# Output of a DFT surrogate (not calculations)

Crystal, Symmetry, System, Theory, Remark, Result
cubic FeCo(110) on an orthorhombic Ca2GeO4(100) substrate, -, -, ML-r2SCAN+rVV10, this method failed a lab check, work of separation 0.89 J/m^2
monolayer ZrS3 on Cu(100), -, -, ML-r2SCAN+rVV10, -, rigid work of separation 2.07 J/m^2
cubic Al(100) contact to monoclinic Ba2Bi2O5(100), -, -, ML-r2SCAN+rVV10 with HSE06 band edges, this method failed a lab check, electron injection barrier 0.48 eV
LaMg2Sn2, P4/mmm, -, ML-r²SCAN, -, shear modulus 25.7 GPa
amorphous Ge35As19Sb8S38, -, -, ML-r2SCAN with HSE06's shift, a learned potential made the glass; this method failed a lab check, predicted optical band gap (Tauc) 0.88 eV
Ra2CuWO6, I4/mmm, -, ML-HSE, -, ΔEf -2.24 eV per atom
Pr2Mg5Ni4AgGe8, "P-6m2, #187", "interchange of one Ag atom and one Ge atom, charge: 0", ML-r²SCAN, -, formation energy of a pair of neighbouring anti-site defects 0.34 eV
"a-HfO2 covered by crystalline Ti3Mo, with 2 interfacial O atoms per nm²", -, -, ML-r²SCAN, a learned potential made the glass; this method failed a lab check, "effective gate work function φm,eff 3.63 eV"
Sr4Ru7As6, "Im-3m, #229", -, ML-HSE, -, predicted VBM–CBM gap 0.00 eV
C4H8Cl3CrO, "P2_1/m, #11", -, ML-r2SCAN+rVV10, -, effective mass of a hole (m*h) 10.2 m0
BiZr6N3, P21/m, (120) surface, ML-r²SCAN, -, specific surface energy 1.26 J/m^2
Ag(001)/YB2(10−11), -, -, ML-r2SCAN+rVV10, this method failed a lab check, work of separation 2.09 J/m^2